Crystal	Symmetry	Method	ħω_p [eV]
La<sub>6</sub>Ni<sub>2</sub>Cu	No. 71	ML-r²SCAN	1.97
Al21Ga3N2	I4/mmm	ML-r²SCAN	6.16
YLu<sub>2</sub>CrGa<sub>2</sub>N<sub>2</sub>	No. 146	ML-r²SCAN	2.26
ScIrAu<sub>2</sub>	No. 123	ML-r²SCAN	3.01